Estimated by a model fitted to DFT

Within estimated r2SCAN+rVV10, tetragonal BaNb4O6(001) on tetragonal ScVO4(110) (remark: this method failed a lab check: work of separation) is found to have a work of separation (WoS) of 1.14 J m-2.
Within estimated r2SCAN+rVV10, Al(001) on a Si-terminated FeSi-type CoSi(111) substrate (remark: this method has passed no lab check, and failed one on pairs that react) is found to have an interfacial cleavage energy of 3.08 J m-2.
Mo(110) on a spinel-type ZnGa2O4(001) substrate was studied in estimated r2SCAN+rVV10 (remark: this method failed a lab check: a work of adhesion's change between two substrates), where its interfacial cleavage energy equals 1.8 J m-2.
Within estimated r2SCAN+rVV10, orthorhombic Cu3Sn(100) on trigonal GaPO4(0001) (remark: this method failed a lab check: work of separation) is found to have a work of separation (WoS) of 1.51 J m-2.
kagome CoSn(20-21) on cubic NbN(100) was studied in estimated r2SCAN+rVV10, where its work of separation (WoS) equals 1.98 J m-2.
Within estimated r2SCAN+rVV10, Im-3m Li(111) on I4/mmm MoSi2(101) is found to have a work of separation (WoS) of 2.52 J m-2.
Within estimated r2SCAN+rVV10, NaCl-type NdTe(100) on cubic BP(100) (remark: this method failed a lab check: work of separation) is found to have a work of separation (WoS) of 2.06 J m-2.
Within estimated r2SCAN+rVV10, cubic LaPb3(100) on rhombohedral MgCN2(01-12) (remark: this method failed a lab check: work of separation) is found to have a work of separation (WoS) of 0.83 J m-2.
Pnma Fe3C(010) on P3121 IrGe4(0001) was studied in estimated r2SCAN+rVV10, where its work of separation (WoS) equals 3.32 J m-2.
tetragonal Ta2Ni(211) on hexagonal Zr5Al3C(10-11) was studied in estimated r2SCAN+rVV10, where its work of separation (WoS) equals 4.24 J m-2.
P63/mmc Re(0001) on Fm-3m Cs2GeF6(111) was studied in estimated r2SCAN+rVV10 (remark: this method failed a lab check: work of separation), where its work of separation (WoS) equals 0.32 J m-2.
Within estimated r2SCAN+rVV10, chalcopyrite AgInTe2(001) on cubic KZnF3(100) is found to have a work of separation (WoS) of 0.28 J m-2.
cubic LaSn3(110) on tetragonal PdS(110) was studied in estimated r2SCAN+rVV10 (remark: this method failed a lab check: work of separation), where its work of separation (WoS) equals 2.13 J m-2.
Within estimated r2SCAN+rVV10, trigonal TiTe2(0001) on cubic ScPt(110) is found to have a work of separation (WoS) of 1.38 J m-2.
Within estimated r2SCAN+rVV10, P21/c Co2Al9(001) on Pnma NiSi(111) is found to have a work of separation (WoS) of 3.42 J m-2.
Within estimated r2SCAN+rVV10, hexagonal NbN(10-11) on body-centered tetragonal In(101) is found to have a work of separation (WoS) of 2.59 J m-2.